Machine-learning estimates, not calculations

o-hafnium oxide (Pca2_1), Sr_{Hf}–Sn_{Hf} center; ML-estimated hybrid DFT (HSE06) (remark: shallow levels aren't counted); transition level ε(-4/-2) measured from the VBM: 4.93 eV